Compound  Method  Remark  Unrelaxed work of separation [J/m²]
film of Mo3Ti on a-HfO2  ML-r2SCAN  a learned potential made the glass  3.06
crystalline Ni3Al on amorphous Al2O3 with 7 O/nm² between them  ML-r2SCAN  a learned potential made the glass  3.04